{"compound": "Ba2Ca5Cr2Bi6", "space_group": "P-3m1", "method": "ML-r2SCAN+rVV10", "cohesive energy per atom [eV/atom]": 3.33}
{"compound": "Li2BeBr2Cl2", "space_group": "P21", "method": "ML-r2SCAN+rVV10", "cohesive energy per atom [eV/atom]": 3.53}
{"compound": "Sc3Co4Cu3Rh2", "space_group": "R-3c", "method": "ML-r²SCAN", "cohesive energy per atom [eV/atom]": 4.79}
{"compound": "TiCo4Ga5", "space_group": "P4/mmm", "method": "ML-r²SCAN", "cohesive energy per atom [eV/atom]": 4.02}
{"compound": "CaBAsO5", "space_group": "C2/c", "method": "ML-r²SCAN", "cohesive energy per atom [eV/atom]": 5.46}
{"compound": "V15OsB16", "space_group": "P-4m2", "method": "ML-r²SCAN", "cohesive energy per atom [eV/atom]": 6.42}
{"compound": "Na2Ta14Ti9Zn2C21", "space_group": "P1", "method": "ML-r²SCAN", "cohesive energy per atom [eV/atom]": 7.27}
{"compound": "Na5UO5", "space_group": "C2/m", "method": "ML-r²SCAN", "cohesive energy per atom [eV/atom]": 4.53}
{"compound": "Y3Lu3HfFe16S", "space_group": "P1", "method": "ML-r²SCAN", "cohesive energy per atom [eV/atom]": 4.75}
{"compound": "Ge2Au4In3", "space_group": "C2/m", "method": "ML-r²SCAN", "cohesive energy per atom [eV/atom]": 3.30}
{"compound": "Zn6Fe16Ge3N8", "space_group": "I41/amd", "method": "ML-r²SCAN", "cohesive energy per atom [eV/atom]": 4.10}
{"compound": "OMgAuAl", "space_group": "Amm2", "method": "ML-r²SCAN", "cohesive energy per atom [eV/atom]": 4.47}
{"compound": "Ca5Hf5As6", "space_group": "Amm2", "method": "ML-r²SCAN", "cohesive energy per atom [eV/atom]": 4.73}
{"compound": "RbGaSnF6", "space_group": "P312", "method": "ML-r²SCAN", "cohesive energy per atom [eV/atom]": 4.09}
{"compound": "KLiP2O6", "space_group": "Fdd2", "method": "ML-r²SCAN", "cohesive energy per atom [eV/atom]": 5.08}
{"compound": "AlZn2Rh3", "space_group": "Pnma", "method": "ML-r²SCAN", "cohesive energy per atom [eV/atom]": 4.49}
{"compound": "Ti3ZrN4", "space_group": "Pm-3m", "method": "ML-r²SCAN", "cohesive energy per atom [eV/atom]": 6.75}
{"compound": "Pd4TeCu3", "space_group": "Pm", "method": "ML-r²SCAN", "cohesive energy per atom [eV/atom]": 3.94}
{"compound": "SrMg2Al2In6P10", "space_group": "I-42m", "method": "ML-r2SCAN+rVV10", "cohesive energy per atom [eV/atom]": 3.64}
{"compound": "ScGa3C3", "space_group": "Pnma", "method": "ML-r2SCAN+rVV10", "cohesive energy per atom [eV/atom]": 5.32}
{"compound": "La3CsO5", "space_group": "Pbcm", "method": "ML-r²SCAN", "cohesive energy per atom [eV/atom]": 6.22}
{"compound": "Li8SiGeSe8", "space_group": "P31c", "method": "ML-r²SCAN", "cohesive energy per atom [eV/atom]": 3.42}
{"compound": "Bi3C7BrF18", "space_group": "P2/m", "method": "ML-r2SCAN+rVV10", "cohesive energy per atom [eV/atom]": 4.36}
{"compound": "Ba2CeCdS5", "space_group": "Cmc21", "method": "ML-r2SCAN+rVV10", "cohesive energy per atom [eV/atom]": 4.81}
{"compound": "Pd4InZn", "space_group": "Pnma", "method": "ML-r2SCAN+rVV10", "cohesive energy per atom [eV/atom]": 4.15}
{"compound": "Nb5Ga2Sb", "space_group": "I4/mcm", "method": "ML-r²SCAN", "cohesive energy per atom [eV/atom]": 5.48}
{"compound": "Mn4O5", "space_group": "P42/nmc", "method": "ML-r2SCAN+rVV10", "cohesive energy per atom [eV/atom]": 5.20}
{"compound": "AgMgInS3", "space_group": "Cm", "method": "ML-r2SCAN+rVV10", "cohesive energy per atom [eV/atom]": 3.72}
{"compound": "CaNi2Zn3", "space_group": "Cmcm", "method": "ML-r²SCAN", "cohesive energy per atom [eV/atom]": 2.88}
{"compound": "Hf2Nb6V2Pd37Pt3", "space_group": "C2/c", "method": "ML-r²SCAN", "cohesive energy per atom [eV/atom]": 5.08}
{"compound": "Zn15RhO8Te8", "space_group": "C2", "method": "ML-r²SCAN", "cohesive energy per atom [eV/atom]": 2.99}
{"compound": "Sc8Ti3N5", "space_group": "I4/mmm", "method": "ML-r²SCAN", "cohesive energy per atom [eV/atom]": 5.76}